Neural-network predictions (not first-principles results):

| Crystal | Symmetry | Case | Method | Remark | Trap level E_t − E_v (+/0) [eV] |
|---|---|---|---|---|---|
| monoclinic Ag2HgSnTe3S | Cm, no. 8 | Sb substitutional on Sn | ML-HSE06 | further charges may be stable | 0.45 |
| monoclinic CaAgYS3 (calcium silver yttrium sulfide) | P21/m, no. 11 | antisite Y on the Ca sublattice | ML-r2SCAN with HSE06 band edges | further charges may be stable | 1.76 |
| tetragonal Ag2BeGeSe4 | I-4, no. 82 | As substitutional on Ge | ML-HSE06 | further charges may be stable | 0.99 |
| hexagonal ZrS2 (zirconium sulfide) | P63/mmc, no. 194 | Cr substitutional on Zr | ML-r2SCAN+rVV10 with HSE06 band edges | further charges may be stable | 0.28 |
| orthorhombic K2CdZnAs2 (potassium cadmium zinc arsenide) | Ibam, no. 72 | As vacancy | ML-DD-RSH-CAM | further charges may be stable | 1.18 |
| triclinic Sr3Ge9Mo2S18 | P-1, no. 2 | As substitutional on Ge | ML-r2SCAN+rVV10 with HSE06 band edges | further charges may be stable | 0.94 |
| monoclinic HfGe2O6 | C2/c, no. 15 | Si substitutional on Hf | ML-r2SCAN with HSE06 band edges | further charges may be stable | 1.28 |
| tetragonal AgCd2AlO4 (silver cadmium aluminum oxide) | I-42m, no. 121 | Tb substitutional on Cd | ML-HSE06 | further charges may be stable; 4f levels left out | 1.33 |
| tetragonal Ba2ZnCrCuO7 | I4/m, no. 87 | Al substitutional on Zn | ML-HSE06 | further charges may be stable | 1.78 |
| orthorhombic GeP2 | Pbam, no. 55 | Bi substitutional on P | ML-r2SCAN+rVV10 with HSE06 band edges | further charges may be stable | 0.13 |
| monoclinic Sr6Al2Sn3Te12 (strontium aluminum tin telluride) | P2/m, no. 10 | Ni substitutional on Te | ML-r2SCAN+rVV10 with HSE06 band edges | further charges may be stable | 0.32 |
| monoclinic TaNb3V4O20 (tantalum niobium vanadium oxide) | Pm, no. 6 | Mo substitutional on vanadium | ML-HSE06 | further charges may be stable | 3.09 |
| tetragonal CdZn4O5 (cadmium zinc oxide) | I-4m2, no. 119 | Sm substitutional on Cd | ML-HSE06 | further charges may be stable; 4f levels left out | 1.85 |
| Al6As4PbO18 | P1 | interstitial O | ML-HSE06 | further charges may be stable | 0.92 |
| triclinic BaLaY3Si3O13 | P-1, no. 2 | O vacancy | ML-HSE06 | further charges may be stable | 3.86 |
| LiScO2 | Pnma | Te on Li's site | ML-HSE06 | further charges may be stable | 4.08 |
| orthorhombic Sr2BN2Br | Pnma, no. 62 | antisite B on the N sublattice | ML-r2SCAN with HSE06 band edges | further charges may be stable | 1.14 |
| monoclinic KAcSnS4 (potassium actinium tin sulfide) | P21/m, no. 11 | N substitutional on S | ML-r2SCAN+rVV10 with HSE06 band edges | further charges may be stable | 0.90 |
| cubic La2Zr2O7 (lanthanum zirconium oxide) | Fd-3m, no. 227 | Al substitutional on Zr | ML-r2SCAN with HSE06 band edges | further charges may be stable | 1.11 |
| Rb2Te3 | Pnma | Br on Te's site | ML-r2SCAN+rVV10 with HSE06 band edges | further charges may be stable | 0.54 |
| orthorhombic Ga4SnO7 (gallium tin oxide) | Pmn21, no. 31 | interstitial Sn | ML-HSE06 | further charges may be stable | 2.68 |
| orthorhombic BaDyAgTe3 (barium dysprosium silver telluride) | Cmcm, no. 63 | antisite Te on the Ag sublattice | ML-HSE06 | further charges may be stable; 4f levels left out | 0.69 |
| double perovskite Ba2TmNbO6 | - | Cl substitutional on O | ML-r2SCAN with HSE06 band edges | further charges may be stable; 4f levels left out | 4.03 |
| Si2Se3S | P3m1 | Si vacancy | ML-HSE06 | further charges may be stable | 0.31 |